Estimated by a model fitted to DFT

polar orthorhombic HfO2, Be_i-O_i pair | ML-HSE06 (remark: shallow levels aren't counted) | transition level above valence band (-2/-4): 5.66 eV
Hf0.5Zr0.5O2 in hafnia's polar orthorhombic form, with Hf and Zr in alternate (001) planes, Cu on Zr's site next to W on Zr's site | ML-HSE06 (remark: shallow levels aren't counted) | ε(-5/-6) above the valence band maximum: 5.42 eV